Surrogate-model predictions

Formula	Method	Work of separation [J/m²]
P63/mmc MnSb(10-10) on P-3m1 PtTe2(0001)	estimated r2SCAN+rVV10	0.46